These calculated values have been blurred a little, so none is exact.

We consider a Σ11(332) grain boundary in Ir with substitutional Cl at both the loose and tight sites, for which the approximate r2SCAN (Ansatz, on a learned potential's structure, mesh ang: 24) segregation energy per point defect is about -2.7 eV.
Density functional theory with approximate r²SCAN puts the segregation energy per point defect for a Σ3(112) grain boundary in W with Si for its roomy atom at about -0.84 eV.
In the case of the S-decorated (10-14) grain boundary of Ru (interstitial site no. 1), the segregation energy per point defect from approximate r2SCAN (VASP, on a learned potential's structure, cutoff ev: 450, mesh ang: 32, semicore: True) is about -2.7 eV.
In this work, the segregation energy per point defect for a Σ3(112) grain boundary in Cu with P for its roomy atom at the approximate r²SCAN level is 0.14 eV.
In the case of a Σ17(410) grain boundary in Cu with C at both interstitial site 2 and the loose substitutional site, and S at the tight substitutional site, the segregation energy per point defect from approximate r²SCAN is -1.59 eV.
When a Σ3(112) molybdenum grain boundary with oxygen segregated to interstitial site 1 is treated with approximate r2SCAN (Ansatz, on a learned potential's structure, mesh ang: 32), the segregation energy per point defect is -1.8 eV.
With the approximate r2SCAN (Ansatz, relaxing) functional, the segregation energy per point defect for a Σ5(210) grain boundary in copper with carbon occupying interstice 2 and sulfur replacing the host atom at the spacious site works out to -0.26 eV.
We report the approximate LDA (Quantum ESPRESSO, on a learned potential's structure) segregation energy per point defect for the Ru (11-23) GB with interstitial S (site 2) and a host vacancy (loose site) as -3.02 eV.
As for the Ru(10-11) GB with O_Ru at the expanded site, the segregation energy per point defect with approximate r2SCAN (Ansatz, relaxing) comes out at about -0.7 eV.
Approximate r2SCAN (VASP, on a learned potential's structure, mesh ang: 32) | a Σ = 5 (210) boundary in copper containing carbon in interstitial void 1 | segregation energy per point defect | -0.90 eV
For a (20-23) ruthenium grain boundary with sulfur and oxygen in interstices 1 and 2, respectively, and a second oxygen atom replacing the compressed host atom, the segregation energy per point defect at the approximate r2SCAN (Ansatz, on a learned potential's structure, mesh ang: 32) level of theory is -1.5 eV.
If you need the segregation energy per point defect for a (10-12) grain boundary in Ru with C in hole 3 and S for its tight atom, approximate r2SCAN (Ansatz, on a learned potential's structure, mesh ang: 32) gives about -0.97 eV.
